These calculated values have been blurred a little, so none is exact.

Question: For a Sr–F defect pair (Sr$_{\mathrm{Hf}}$–F$_{\mathrm{O}}$) in o-hafnium dioxide (Pca2$_{1}$), what is the lowest calculated energy vs. the NN pair (charge -1, separation 3.52 Å) in approximate r²SCAN? Answer: about 0.4 eV.
In approximate HSE, the binding energy (isolated defects minus complex) for neutral pair from neutral constituents associated with a F–Sn defect pair (F$_{\mathrm{i}}$–Sn$_{\mathrm{Ge}}$) in zinc-blende Si$_{0.5}$Ge$_{0.5}$ (compositionally ordered alloy) (remark: Sn_Ge–F_i(0) may not be converged; Sn_Ge(0) can rearrange into a lower defect; F_i can rearrange into a lower defect) is about 0.00 eV.
We report the approximate r²SCAN+rVV10 work of separation for the MnBi(10-10) (P6$_{3}$/mmc)/ZrCoBi(110) (F-43m) interface (remark: this method failed a lab check: work of separation) as 1.69 J/m^2.
We report the approximate HSE06+SOC band offset CBM(AlAs$_{0.0625}$P$_{0.75}$Sb$_{0.1875}$) − CBM(GaAs) for the junction between GaAs and AlAs$_{0.0625}$P$_{0.75}$Sb$_{0.1875}$ on a (001) GaAs substrate as -0.16 eV.
With approximate r²SCAN, the ΔE$_{seg}$ (In$_{0.5}$Al$_{0.5}$P bulk → interface) for In$_{0.5}$Al$_{0.5}$P on (001) In$_{0.5}$Ga$_{0.5}$P with Bi substitution for P at the interface (0.78×10¹⁴ atoms/cm²) is about -0.25 eV.
When the phosphorus interstitial at site 3 (5 Pt and 3 Si neighbours) in an amorphous Pt$_{0.50}$Si$_{0.50}$ contact layer on silicon (sample 3) is treated with approximate r²SCAN (VASP, unrelaxed), the E$_{seg}$ relative to the bulk is 2.2 eV.
The band offset CBM(BaHI) − CBM(ZnAs) that approximate r²SCAN+rVV10 with HSE06 band edges assigns to P4/nmm BaHI(001) on Pbca ZnAs(100) is about 1.06 eV.
According to approximate r²SCAN+rVV10 with HSE06 band edges, the band offset CBM(Mo$_{0.5}$W$_{0.5}$Se$_{2}$) − CBM(SnS$_{2}$) for a Mo$_{x}$W$_{1-x}$Se$_{2}$ (x = 0.5)/SnS$_{2}$ van der Waals heterostructure equals 1.51 eV.
The value we adopt for the approximate HSE binding energy (isolated defects minus complex) for neutral pair from neutral constituents of a vacancy of Ge next to interstitial F in diamond-cubic Ge (Fd-3m) is about 2.31 eV.
Density functional theory with approximate r²SCAN+rVV10 with HSE06 band edges puts the band offset CBM(InNbO$_{4}$) − CBM(InAs) for P2/c InNbO4(110) on F-43m InAs(110) at 1.7 eV.
Evaluating the transition level ε(0/2-) measured from the VBM for an As–As defect pair (As$_{\mathrm{Si}}$–As$_{\mathrm{Si}}$) in low quartz (silicon dioxide) (remark: the host may rearrange around As_Si–As_Si(0); the host may rearrange around As_Si–As_Si(-2)) with approximate HSE gives 4.90 eV.
Within the approximate PBE0 approximation, the binding energy (isolated defects minus complex) for F$_{\mathrm{O}}^{+}$ + V$_{\mathrm{Si}}^{2-}$ → (F$_{\mathrm{O}}$-V$_{\mathrm{Si}}$)$^{-}$ for a vacancy–F defect pair (V$_{\mathrm{Si}}$–F$_{\mathrm{O}}$) in sinoite (disilicon dinitride oxide) (remark: the host may rearrange around v_Si(-2); v_Si can rearrange into a lower defect) takes the value about 4.06 eV.
Note that the approximate HSE06+SOC band offset VBM(GaAs) − VBM(AlAs$_{0.375}$P$_{0.625}$) for the junction between GaAs and AlAs$_{1-x}$P$_{x}$ (x = 0.625) on a (110) GaAs substrate is about 0.82 eV.
For a system consisting of a Ta–N defect pair (Ta$_{\mathrm{Hf}}$–N$_{\mathrm{O}}$) in monoclinic hafnium dioxide (P2$_{1}$/c), the approximate r²SCAN binding energy (isolated defects minus complex) for N$_{\mathrm{O}}^{-}$ + Ta$_{\mathrm{Hf}}^{0}$ → (N$_{\mathrm{O}}$-Ta$_{\mathrm{Hf}}$)$^{-}$ is about 0.01 eV.
What does approximate HSE give for the binding energy (isolated defects minus complex) for neutral pair from neutral constituents of a Fe–Au defect pair (Fe$_{\mathrm{i}}$–Au$_{\mathrm{Si}}$) in silicon-I? about 1.45 eV.
System: P hopping between interstitial positions in monoclinic hafnium dioxide (P2$_{1}$/c, q=+5); functional: approximate r²SCAN; upper-bound estimate of the three-dimensional migration energy barrier: 3.61 eV.
For Sn substituting for Al, Ga or In at the In$_{0.5}$Al$_{0.5}$As/In$_{0.5}$Ga$_{0.5}$As(001) interface (1.44×10¹⁴ atoms/cm²), approximate HSE gives the ΔE$_{seg}$ (In$_{0.5}$Ga$_{0.5}$As bulk → interface) as 0.08 eV.
The entry for P in place of Ge or Si at the interface of Ge on Si(110) (1.59×10¹⁴ per cm²) records the approximate HSE segregation energy relative to bulk germanium as about -0.1 eV.
